Task: estimate the ML-r2SCAN result for Y₄SnGeAu₂ (P-3m1).
Answer: cohesive energy 4.73 eV/atom

Q: What does ML-r2SCAN give for BaMoS₃ (P6₃/mmc)?
A: The cohesive energy is 4.71 eV/atom.

Task: estimate the ML-r2SCAN+rVV10 result for SrEuMgAs₂ (Cmc2₁).
Answer: cohesive energy 3.76 eV/atom

Q: What does ML-r2SCAN give for MnMgTi2O6 (Pmc21)?
A: The cohesive energy is 6.15 eV/atom.

Q: What does ML-r2SCAN give for NdErB₂N₄ (R32)?
A: The cohesive energy is 6.60 eV/atom.

Task: estimate the ML-r2SCAN result for Ca₂MgIn (Fm-3m).
Answer: cohesive energy 2.43 eV/atom

Q: What does ML-r2SCAN+rVV10 give for CuBi₈Sb₂ (C222₁)?
A: The cohesive energy is 2.62 eV/atom.

Task: estimate the ML-r2SCAN result for Zr₂Pt₂GaSb (I-42d).
Answer: cohesive energy 5.82 eV/atom

Task: estimate the ML-r2SCAN result for Nb₆Al₂V₃₆Si₉Rh₃ (Pmmm).
Answer: cohesive energy 5.30 eV/atom

Task: estimate the ML-r2SCAN result for Y₉Sc₅Al₁₃Si₁₀ (P3).
Answer: cohesive energy 4.72 eV/atom

Q: What does ML-r2SCAN+rVV10 give for C₄H₈Cl₂MoN₂O₄ (C2/c)?
A: The cohesive energy is 4.50 eV/atom.

Task: estimate the ML-r2SCAN result for Al₂LaSi₄ (Immm).
Answer: cohesive energy 4.44 eV/atom

Q: What does ML-r2SCAN give for EuTaTl₂RePd₆ (I4₁/a)?
A: The cohesive energy is 4.50 eV/atom.

Q: What does ML-r2SCAN give for ErPd₉Cd₂ (I4/mmm)?
A: The cohesive energy is 4.09 eV/atom.

Q: What does ML-r2SCAN give for Sc₂IrVGa₄ (Amm2)?
A: The cohesive energy is 4.55 eV/atom.

Q: What does ML-r2SCAN give for Dy₂Ag₅Si₄ (Fmmm)?
A: The cohesive energy is 4.03 eV/atom.